Machine-learning estimates for materials that may not exist.

Calculations on the interface of Ga$_{0.9375}$Al$_{0.0625}$N with HgO (substrate: In$_{0.25}$Ga$_{0.75}$N(0001)) with ML-HSE06 + spin-orbit coupling (remark: this method failed a lab check) yield a conduction band offset of the second layer with respect to the first layer of -1.14 eV.
With ML-HSE06 + spin-orbit coupling, we obtain for the interface of Zn$_{0.5625}$Hg$_{0.4375}$Te with Hg$_{0.125}$Mg$_{0.875}$Se$_{0.375}$Te$_{0.625}$ (substrate: MgSe$_{0.375}$Te$_{0.625}$(001)) (remark: this method failed a lab check) a conduction band offset of the second layer with respect to the first layer of 0.54 eV.
With ML-HSE06 + spin-orbit coupling, we obtain for In0.125Al0.875As/In0.3125Al0.25Ga0.4375As on GaAs(110) (remark: this method failed a lab check) a conduction band offset of the second layer with respect to the first layer of -0.08 eV.
With ML-HSE06 + spin-orbit coupling, we obtain for the interface of Ga$_{0.625}$Al$_{0.375}$Sb with MgTe$_{0.3125}$Se$_{0.6875}$ (substrate: GaAs(001)) (remark: this method failed a lab check) a conduction band offset of the second layer with respect to the first layer of 0.03 eV.
Calculations on the interface of Al$_{0.4375}$In$_{0.5625}$As with Ga$_{0.625}$In$_{0.375}$As (substrate: InP(001)) with ML-HSE06 + spin-orbit coupling (remark: this method failed a lab check) yield a conduction band offset of the second layer with respect to the first layer of -0.42 eV.
Calculations on the interface of In$_{0.1875}$Al$_{0.8125}$As$_{0.875}$Sb$_{0.125}$ with Ge (substrate: InP(001)) with ML-HSE06 + spin-orbit coupling (remark: this method failed a lab check) yield a conduction band offset of the second layer with respect to the first layer of -0.58 eV.
With ML-HSE06 + spin-orbit coupling, we obtain for the interface of AlP$_{0.8125}$As$_{0.1875}$ with AlAs (substrate: GaP(001)) (remark: this method failed a lab check) a conduction band offset of the second layer with respect to the first layer of 0.09 eV.
Calculations on the interface of In$_{0.5625}$Al$_{0.375}$Ga$_{0.0625}$As with GaSb$_{0.75}$As$_{0.25}$ (substrate: GaAs(001)) with ML-HSE06 + spin-orbit coupling (remark: this method failed a lab check) yield a conduction band offset of the second layer with respect to the first layer of 0.25 eV.
Calculations on the interface of ZnO with Ga$_{0.4375}$Al$_{0.5625}$N (substrate: Al$_{0.125}$Ga$_{0.875}$N(0001)) with ML-HSE06 + spin-orbit coupling (remark: this method failed a lab check) yield a conduction band offset of the second layer with respect to the first layer of 1.06 eV.
Calculations on the interface of Zn$_{0.0625}$Mg$_{0.9375}$S$_{0.6875}$Se$_{0.3125}$ with Ga$_{0.4375}$In$_{0.5625}$P (substrate: GaP(001)) with ML-HSE06 + spin-orbit coupling (remark: this method failed a lab check) yield a conduction band offset of the second layer with respect to the first layer of -0.21 eV.
With ML-HSE06 + spin-orbit coupling, we obtain for the interface of In$_{0.4375}$Ga$_{0.5625}$P$_{0.875}$Sb$_{0.125}$ with Hg$_{0.125}$Zn$_{0.5625}$Cd$_{0.3125}$Se (substrate: Al$_{0.375}$Ga$_{0.625}$P(001)) (remark: this method failed a lab check) a conduction band offset of the second layer with respect to the first layer of -0.41 eV.
With ML-HSE06 + spin-orbit coupling, we obtain for Zn0.1875Cd0.8125Te/Cd0.5625Mg0.4375S0.5Se0.5 on ZnTe(001) (remark: this method failed a lab check) a conduction band offset of the second layer with respect to the first layer of -0.32 eV.
With ML-HSE06 + spin-orbit coupling, we obtain for In0.4375Al0.1875Ga0.375As0.5Sb0.5/GaAs0.9375Sb0.0625 on InP(110) (remark: this method failed a lab check) a conduction band offset of the second layer with respect to the first layer of -0.51 eV.
Calculations on In0.125Ga0.875As/Al0.6875Ga0.3125As on AlP(001) with ML-HSE06 + spin-orbit coupling (remark: this method failed a lab check) yield a conduction band offset of the second layer with respect to the first layer of -0.06 eV.
Calculations on the interface of AlAs with Ga$_{0.9375}$Al$_{0.0625}$P (substrate: AlP(110)) with ML-HSE06 + spin-orbit coupling (remark: this method failed a lab check) yield a conduction band offset of the second layer with respect to the first layer of 0.59 eV.
With ML-HSE06 + spin-orbit coupling, we obtain for the interface of AlSb$_{0.9375}$As$_{0.0625}$ with Si$_{0.59375}$Ge$_{0.28125}$Sn$_{0.125}$ (substrate: Ge(110)) (remark: this method failed a lab check) a conduction band offset of the second layer with respect to the first layer of 0.11 eV.
With ML-HSE06 + spin-orbit coupling, we obtain for the interface of Ga$_{0.6875}$In$_{0.3125}$Sb with GaSb$_{0.875}$As$_{0.125}$ (substrate: AlAs$_{0.25}$Sb$_{0.75}$(001)) (remark: this method failed a lab check) a conduction band offset of the second layer with respect to the first layer of -0.03 eV.
With ML-HSE06 + spin-orbit coupling, we obtain for the interface of Ga$_{0.5625}$In$_{0.4375}$P with Zn$_{0.8125}$Mg$_{0.1875}$S$_{0.6875}$Te$_{0.3125}$ (substrate: GaAs(001)) (remark: this method failed a lab check) a conduction band offset of the second layer with respect to the first layer of 0.08 eV.
With ML-HSE06 + spin-orbit coupling, we obtain for InAs0.375P0.625/In0.3125Ga0.6875As on AlP(001) (remark: this method failed a lab check) a conduction band offset of the second layer with respect to the first layer of 0.19 eV.
With ML-HSE06 + spin-orbit coupling, we obtain for the interface of Al$_{0.625}$In$_{0.375}$N with Ga$_{0.3125}$Al$_{0.6875}$N (substrate: AlN(0001)) (remark: this method failed a lab check) a conduction band offset of the second layer with respect to the first layer of 1.39 eV.
With ML-HSE06 + spin-orbit coupling, we obtain for the interface of In$_{0.8125}$Ga$_{0.1875}$As$_{0.9375}$Sb$_{0.0625}$ with Al$_{0.9375}$In$_{0.0625}$As (substrate: InP(001)) (remark: this method failed a lab check) a conduction band offset of the second layer with respect to the first layer of 0.81 eV.
Calculations on the interface of InP$_{0.625}$As$_{0.375}$ with InAs (substrate: In$_{0.75}$Al$_{0.25}$As(001)) with ML-HSE06 + spin-orbit coupling (remark: this method failed a lab check) yield a conduction band offset of the second layer with respect to the first layer of -0.30 eV.
With ML-HSE06 + spin-orbit coupling, we obtain for the interface of In$_{0.0625}$Al$_{0.9375}$As$_{0.9375}$P$_{0.0625}$ with Ga$_{0.0625}$Al$_{0.9375}$As (substrate: AlAs$_{0.5}$Sb$_{0.5}$(001)) (remark: this method failed a lab check) a conduction band offset of the second layer with respect to the first layer of 0.01 eV.
With ML-HSE06 + spin-orbit coupling, we obtain for the interface of Ga$_{0.3125}$In$_{0.6875}$As with In$_{0.125}$Al$_{0.875}$P$_{0.75}$Sb$_{0.25}$ (substrate: InP(001)) (remark: this method failed a lab check) a conduction band offset of the second layer with respect to the first layer of 0.60 eV.
With ML-HSE06 + spin-orbit coupling, we obtain for In0.125Al0.875N/In0.1875Al0.125Ga0.6875N on GaN(0001) (remark: this method failed a lab check) a conduction band offset of the second layer with respect to the first layer of -1.01 eV.
With ML-HSE06 + spin-orbit coupling, we obtain for the interface of In$_{0.9375}$Ga$_{0.0625}$As$_{0.3125}$P$_{0.6875}$ with Hg$_{0.125}$Mg$_{0.875}$S$_{0.3125}$Se$_{0.6875}$ (substrate: AlAs(001)) (remark: this method failed a lab check) a conduction band offset of the second layer with respect to the first layer of 0.38 eV.
With ML-HSE06 + spin-orbit coupling, we obtain for the interface of Ge with MgSe$_{0.1875}$S$_{0.8125}$ (substrate: GaAs(001)) (remark: this method failed a lab check) a conduction band offset of the second layer with respect to the first layer of 0.44 eV.
Calculations on the interface of In$_{0.6875}$Al$_{0.0625}$Ga$_{0.25}$As with In$_{0.3125}$Al$_{0.6875}$As$_{0.875}$Sb$_{0.125}$ (substrate: InP(001)) with ML-HSE06 + spin-orbit coupling (remark: this method failed a lab check) yield a conduction band offset of the second layer with respect to the first layer of 0.79 eV.
Calculations on the interface of In$_{0.3125}$Al$_{0.0625}$Ga$_{0.625}$P with AlP (substrate: AlAs$_{0.625}$P$_{0.375}$(001)) with ML-HSE06 + spin-orbit coupling (remark: this method failed a lab check) yield a conduction band offset of the second layer with respect to the first layer of -0.60 eV.
Calculations on the interface of In$_{0.25}$Ga$_{0.75}$As$_{0.6875}$Sb$_{0.3125}$ with Ga$_{0.5}$In$_{0.5}$As (substrate: InAs(001)) with ML-HSE06 + spin-orbit coupling (remark: this method failed a lab check) yield a conduction band offset of the second layer with respect to the first layer of -0.14 eV.
With ML-HSE06 + spin-orbit coupling, we obtain for In0.375Al0.625P0.9375Sb0.0625/Si0.125Ge0.875 on AlAs0.5625Sb0.4375(001) (remark: this method failed a lab check) a conduction band offset of the second layer with respect to the first layer of -0.28 eV.
Calculations on the interface of In$_{0.125}$Ga$_{0.875}$As$_{0.6875}$Sb$_{0.3125}$ with InP (substrate: InP$_{0.5625}$Sb$_{0.4375}$(110)) with ML-HSE06 + spin-orbit coupling (remark: this method failed a lab check) yield a conduction band offset of the second layer with respect to the first layer of 0.21 eV.